Estimated by a model fitted to DFT

Si2N2O [Cmc21], N on O's site next to a vacancy of Si
functional: estimated HSE
binding energy (positive if they attract) (N_O(0) + v_Si(+1) → N_O–v_Si(+1)): 2.62 eV

wurtzite GaN, defect pair of Re at the Ga position and Cd at the Ga position (Re(Ga)–Cd(Ga))
functional: surrogate HSE
binding energy (positive if they attract) (Cd_Ga(-1) + Re_Ga(+2) → Cd_Ga–Re_Ga(+1)): 1.11 eV

monoclinic HfO2 [P21/c], Be on Hf's site next to S on O's site
functional: ML-HSE
remark: shallow levels aren't counted
transition level above valence band (+6/+4): 0.66 eV

3C-SiC, Mn at the C position next to Sb at the C position
functional: ML-predicted HSE
binding energy (positive if they attract) (Mn_C(+1) + Sb_C(+1) → Mn_C–Sb_C(+2)): -0.17 eV

baddeleyite (ZrO2), defect pair of Sn at the Zr position and Mg at the Zr position (Sn(Zr)–Mg(Zr))
functional: estimated HSE
binding energy (positive if they attract) (Fermi level at the conduction band's bottom): -0.41 eV

α-quartz SiO2, defect pair of the Fe interstitial and Al at the Si position (Fe(i)–Al(Si))
functional: ML-estimated HSE
binding energy (positive if they attract) (Al_Si(-1) + Fe_i(0) → Al_Si–Fe_i(-1)): 0.21 eV

alpha-Al2O3 [#167], defect pair of Mn at the Al position and As at the Al position (Mn(Al)–As(Al))
functional: ML-HSE
binding energy (positive if they attract) (As_Al(-2) + Mn_Al(-2) → As_Al–Mn_Al(-4)): -0.6 eV

c-Si, defect pair of substitutional W and substitutional S (W(Si)–S(Si))
functional: ML-estimated HSE
binding energy (positive if they attract) (Fermi level at mid-gap): 1.51 eV

quartz-type GeO2, defect pair of La at the Ge position and a Ge-on-O antisite (La(Ge)–Ge(O))
functional: ML-estimated HSE
binding energy (positive if they attract) (Ge_O(+2) + La_Ge(-1) → Ge_O–La_Ge(+1)): 3.72 eV

cubic BN, defect pair of S at the N position and Al at the B position (S(N)–Al(B))
functional: ML-estimated HSE
binding energy (positive if they attract) (Al_B(0) + S_N(+1) + 2 e⁻ → Al_B–S_N(-1)): -0.63 eV

beta-Ga2O3 [#12], defect pair of Si at the O position and Al at the Ga position (Si(O)–Al(Ga))
functional: ML-HSE
binding energy (positive if they attract) (Al_Ga(0) + Si_O(+5) → Al_Ga–Si_O(+5)): 0.22 eV

zincite (ZnO), defect pair of the H interstitial and C at the O position (H(i)–C(O))
functional: ML-HSE
remark: shallow levels aren't counted
transition level above valence band (+1/0): 1.02 eV

ordered ferroelectric HfZrO4 [#7], diffusion of interstitial Cd, q = 0
functional: ML-estimated r²SCAN
migration barrier: 1.39 eV

cubic diamond (C), defect pair of the F interstitial and the F interstitial (F(i)–F(i))
functional: ML-estimated HSE
binding energy (positive if they attract) (Fermi level at the valence band's top): 0.4 eV

diamond-cubic Ge [Fd-3m], C on Ge's site next to Zn on Ge's site
functional: ML-estimated HSE
binding energy (positive if they attract) (between neutral defects): 0.4 eV

zincblende GaAs, defect pair of Si at the Ga position and Lu at the Ga position (Si(Ga)–Lu(Ga))
functional: ML-HSE
binding energy (positive if they attract) (Fermi level at mid-gap): 0.06 eV

β-Si3N4, defect pair of Zn at the Si position and B at the Si position (Zn(Si)–B(Si))
functional: surrogate HSE
binding energy (positive if they attract) (B_Si(-1) + Zn_Si(-2) → B_Si–Zn_Si(-3)): -1.05 eV

hexagonal La2O3 [P-3m1], S on O's site next to interstitial Na
functional: surrogate HSE
remark: shallow levels aren't counted
transition level above valence band (+1/-1): 5.02 eV

anatase TiO2 [#141], diffusion of interstitial Co, q = +1
functional: surrogate r²SCAN
migration barrier: 0.82 eV